# Neural-network predictions for possibly hypothetical materials

RbMoO3(IO3) (Pna21, No. 33) / ML-r2SCAN meta-GGA / shear modulus: 20.4 GPa